ML-r2SCAN+rVV10 gives LaY3ScVS10 [C2/m] a Poisson ratio of 0.322. ML-DFT-r2SCAN gives AlAg2Mg4 [R-3m] a resistivity times mean free path of 12.4 ×10⁻¹⁶ Ω m². ML-DFT-r2SCAN gives WMg3N4 [Pmn2_1] a largest longitudinal d of 14.3 pC/N. ML-DFT-r2SCAN predicts that SnNbZr2 [P4/mmm] has a lowest plasma frequency of 3.35 eV.